Estimated by a model fitted to DFT

NdSF(001) on a ZnGa2Se4(100) substrate; ML-estimated r2SCAN+rVV10; W_sep: 0.34 J/m²
LuMg(110) on a Ti3AlN(111) substrate; ML-estimated r2SCAN+rVV10; W_sep: 3.01 J/m²
ZnRh2O4(100) on an OsAl2(001) substrate; ML-estimated r2SCAN+rVV10; W_sep: 3.63 J/m²
Fm-3m VH2(111) on Fm-3m Ar(111); ML-estimated r2SCAN+rVV10 (remark: this method failed a lab check: work of separation); W_sep: 0.17 J/m²
V3Ge(110) on a Si3Ge(112) [diamond structure (110)] substrate; ML-estimated r2SCAN+rVV10 (remark: this method failed a lab check: work of separation); W_sep: 4.33 J/m²
ZrTe(10-10) on a MoN(10-10) substrate; ML-estimated r2SCAN+rVV10; W_sep: 0.77 J/m²
Mo2C(101) covered by AgMg(110); ML-estimated r2SCAN+rVV10 (remark: this method has passed no lab check, and failed one on pairs that react); W_sep: 2.64 J/m²
Fm-3m Ac(111) on P42/nmc HfO2(100); ML-estimated r2SCAN+rVV10 (remark: this method failed a lab check: work of separation); W_sep: 1.58 J/m²
FeAs2(010) on a hexagonal MoS2(0001) substrate; ML-estimated r2SCAN+rVV10; W_sep: 0.3 J/m²
CuAu(110) on a Mg3NF3(100) substrate; ML-estimated r2SCAN+rVV10 (remark: this method failed a lab check: work of separation); W_sep: 1.15 J/m²
P4/nmm Bi2OS2(001) on Pa-3 RuS2(100); ML-estimated r2SCAN+rVV10; W_sep: 1.25 J/m²
RuAl(111) on a ScB2(0001) substrate; ML-estimated r2SCAN+rVV10; W_sep: 5.43 J/m²
Mo2C(101) on a ThN(111) substrate; ML-estimated r2SCAN+rVV10; W_sep: 3.79 J/m²
Pnma Ir3Si4(100) on Fm-3m CaO(100); ML-estimated r2SCAN+rVV10 (remark: this method failed a lab check: work of separation); W_sep: 1.11 J/m²
CrB(111) on a CrO2(101) substrate; ML-estimated r2SCAN+rVV10; W_sep: 3.01 J/m²
MgF2(110) on a BaH2(011) substrate; ML-estimated r2SCAN+rVV10; W_sep: 0.85 J/m²
NaRhO2(0001) on a BiGaO3(001) substrate; ML-estimated r2SCAN+rVV10; W_sep: 0.81 J/m²
hexagonal Co(10-10) on a BaSnO3(100) substrate; ML-estimated r2SCAN+rVV10 (remark: this method failed a lab check: work of separation); W_sep: 2.07 J/m²
Co2FeAl(110) on a Fe3Al2Si4(010) substrate; ML-estimated r2SCAN+rVV10; W_sep: 3.37 J/m²
AuSn(0001) on a V2AlC(0001) substrate; ML-estimated r2SCAN+rVV10; W_sep: 3.24 J/m²
CaMoO4(001) covered by Y(0001); ML-estimated r2SCAN+rVV10 (remark: this method failed a lab check: a work of adhesion's change between two substrates); W_sep: 2.61 J/m²
IrO2(100) on a hexagonal GaN(11-20) substrate; ML-estimated r2SCAN+rVV10 (remark: this method failed a lab check: work of separation); W_sep: 2.21 J/m²
Ni3Sn4(20-1) on a ZrGe(001) substrate; ML-estimated r2SCAN+rVV10; W_sep: 2.49 J/m²
ZrSiO4(100) covered by Ni(111); ML-estimated r2SCAN+rVV10 (remark: this method failed a lab check: a work of adhesion's change between two substrates); W_sep: 1.14 J/m²
LiTa3O8(010) on a ScPdSb(110) substrate; ML-estimated r2SCAN+rVV10; W_sep: 1.13 J/m²
NdGa2(0001) on a cubic HfO2(110) substrate; ML-estimated r2SCAN+rVV10 (remark: this method failed a lab check: work of separation); W_sep: 1.9 J/m²
HfGe2(021) on a Te3SeO8(001) substrate; ML-estimated r2SCAN+rVV10 (remark: this method failed a lab check: work of separation); W_sep: 0.42 J/m²
CoPt(100) on a cubic LaAlO3(110) substrate; ML-estimated r2SCAN+rVV10 (remark: this method failed a lab check: work of separation); W_sep: 1.94 J/m²
V3S(110) on a Ra(110) substrate; ML-estimated r2SCAN+rVV10; W_sep: 1.4 J/m²
K2PdCl6(110) on a LaOF(100) substrate; ML-estimated r2SCAN+rVV10; W_sep: 0.44 J/m²
SrS(100) on a TiPtSn(110) substrate; ML-estimated r2SCAN+rVV10; W_sep: 1.08 J/m²
CrI3(0001) on a TiS2(0001) substrate; ML-estimated r2SCAN+rVV10; W_sep: 0.28 J/m²